ML-DFT (r2SCAN) predicts that HoAu$_{4}$Cd [#216] has a tensile modulus of 94 GPa. ML-DFT (r2SCAN) predicts that Mg2Y [R3] has a spectral width of the hyperbolic regime of 0.000 eV.